Estimated by a model fitted to DFT

{"compound": "Pmn21 TaIrTe4(001) on P4/nmm CuMnAs(100)", "method": "ML-estimated r2SCAN+rVV10", "work of separation [J m-2]": 0.9}
{"compound": "Sb₂Te₃ (0001) with a CuAl₂ (101) overlayer", "method": "ML-estimated r2SCAN+rVV10", "remark": "this method failed a lab check: work of separation", "work of separation [J m-2]": 0.63}
{"compound": "NiTiO₃ (0001) with a TiTe₂ (0001) overlayer", "method": "ML-estimated r2SCAN+rVV10", "remark": "this method failed a lab check: work of separation", "work of separation [J m-2]": 0.69}
{"compound": "SrBi₂O₄ (100) with a NaHF₂ (112̄0) overlayer", "method": "ML-estimated r2SCAN+rVV10", "work of separation [J m-2]": 0.26}
{"compound": "Li₃PO₄ (010)–Rh (111) interface", "method": "ML-estimated r2SCAN+rVV10", "remark": "this method failed a lab check: a work of adhesion's change between two substrates", "work of separation [J m-2]": 0.8}
{"compound": "C2/c Cu6Sn5(100) on P-4m2 AlInP2(100) [zincblende (110)]", "method": "ML-estimated r2SCAN+rVV10", "remark": "this method failed a lab check: work of separation", "work of separation [J m-2]": 1.24}
{"compound": "Pbam Ru5Si3(010) on R-3c CaCO3(10-14)", "method": "ML-estimated r2SCAN+rVV10", "remark": "this method failed a lab check: work of separation", "work of separation [J m-2]": 0.96}
{"compound": "CsF (110) with a Pt₆Si₅ (001) overlayer", "method": "ML-estimated r2SCAN+rVV10", "remark": "this method failed a lab check: work of separation", "work of separation [J m-2]": 0.73}
{"compound": "Cr₂AlC (0001) with an AuSn₄ (001) overlayer", "method": "ML-estimated r2SCAN+rVV10", "work of separation [J m-2]": 2.89}
{"compound": "HfS₂ (0001) with a NiF₂ (100) overlayer", "method": "ML-estimated r2SCAN+rVV10", "work of separation [J m-2]": 0.28}
{"compound": "PdGa (111) with a Pt (111) overlayer", "method": "ML-estimated r2SCAN+rVV10", "work of separation [J m-2]": 3.27}
{"compound": "SrTl (110) with a LaH₂ (110) overlayer", "method": "ML-estimated r2SCAN+rVV10", "work of separation [J m-2]": 1.24}